Output of a DFT surrogate for possibly hypothetical materials (not first-principles results).

Compound  Symmetry  System  Functional  E_form [eV]
Cr6Mg2O28V8Yb3  P-1  v(Yb)^{0}, Yb-rich regime  ML-r²SCAN  4.42